Machine-learning estimates, not calculations

- hexagonal beryllium(0001) grown on B2 VTc(100): ML-r²SCAN+rVV10 separation work 4.4 J m-2